Estimates for ideal, clean interfaces

Compound  Functional  Ideal work of separation [J/m²]
GaSb(111)A (F-43m) covered by Cs2O(0001) (R-3m)  ML-predicted r2SCAN+rVV10  0.4